Surrogate-model predictions

## Be(0001) on top of AlF3(01−12)
estimated r2SCAN+rVV10 results
remark: this method failed a lab check: a work of adhesion's change between two substrates
interface separation energy: 0.4 J m-2

## film of HfS2(0001) on Be2C(111)
estimated r2SCAN+rVV10 results
work of separation per unit area: 0.6 J m-2

## film of HfRu(100) on MnO2(100)
estimated r2SCAN+rVV10 results
remark: this method failed a lab check: work of separation
work of separation per unit area: 4.7 J m-2

## film of MoSi2(001) on bcc W(100)
estimated r2SCAN+rVV10 results
work of separation per unit area: 6 J m-2

## film of AlInAs2(001) [zincblende (100)] on GaSb(100)
estimated r2SCAN+rVV10 results
work of separation per unit area: 1.9 J m-2

## film of Zr(10-11) on SrS2(001)
estimated r2SCAN+rVV10 results
remark: this method failed a lab check: work of separation
work of separation per unit area: 3.5 J m-2

## film of TaAs(101) on Mo2C(010)
estimated r2SCAN+rVV10 results
work of separation per unit area: 3.8 J m-2

## film of Zn(0001) on Na(100)
estimated r2SCAN+rVV10 results
work of separation per unit area: 0.8 J m-2

## Sb(0001) on top of B-terminated ScB2(0001)
estimated r2SCAN+rVV10 results
remark: this method has passed no lab check, and failed one on pairs that react
interface separation energy: 1.4 J m-2

## film of Pt3Ge(101) on ZnSnF6(01-12)
estimated r2SCAN+rVV10 results
remark: this method failed a lab check: work of separation
work of separation per unit area: 0.5 J m-2

## film of ZrSiSe(001) on V3Sb(110)
estimated r2SCAN+rVV10 results
work of separation per unit area: 2.2 J m-2

## film of TiAl(101) on Y3Ge4(001)
estimated r2SCAN+rVV10 results
work of separation per unit area: 2.4 J m-2